Approximate values: calculated results with some random noise added.

For the pair binding energy (neutral defects, isolated defects minus complex) for H_i–Cu_Zn in wurtzite ZnO, the approximate HSE06 value is about 1.3 eV.
The approximate HSE06 prediction for the pair binding energy (neutral defects, isolated defects minus complex) of V_O–Hf_Y in bixbyite Y2O3 is about 0.85 eV.
If you need the pair binding energy (neutral defects, isolated defects minus complex) for Sn_Ga–C_O in monoclinic Ga2O3, approximate HSE06 gives about 1.20 eV.
Based on approximate HSE06, the pair binding energy (neutral defects, isolated defects minus complex) for O_S–F_S in molybdenite (MoS2) (P63/mmc) is estimated at 0.78 eV.
We report the approximate HSE06 pair binding energy (neutral defects, isolated defects minus complex) for O on N's site next to a vacancy of N in wurtzite AlN (P63mc) as about 1.20 eV.
In approximate HSE06, the pair binding energy (neutral defects, isolated defects minus complex) associated with Sr_Hf–Sc_Hf in polar orthorhombic HfO2 (Pca21) is about 0.68 eV.
Based on approximate HSE06, the pair binding energy (neutral defects, isolated defects minus complex) for H_i–V_O in ZrHfO4 (Pc, an ordered alloy) (remark: the atom fills the vacancy) is estimated at 3.0 eV.
In the case of H_i–W_Mo in 2H-MoS2, the pair binding energy (neutral defects, isolated defects minus complex) from approximate HSE06 is about -0.26 eV.
We consider Zn_In–S_P in zinc blende InP, for which the approximate HSE06 pair binding energy (neutral defects, isolated defects minus complex) is about 1.9 eV.
System: Mg_Sc–F_O in C-type Sc2O3; functional: approximate HSE06; pair binding energy (neutral defects, isolated defects minus complex): about 5.1 eV.
If approximate HSE06 is used for Mg_Ga–Mg_Ga in zinc blende GaAs, the resulting pair binding energy (neutral defects, isolated defects minus complex) is -0.57 eV.
System: F on O's site next to Mg on Hf's site in HfO2 (Pca21) (remark: the host may rearrange around Mg_Hf(0)); functional: approximate HSE06; pair binding energy (neutral defects, isolated defects minus complex): about 4.55 eV.
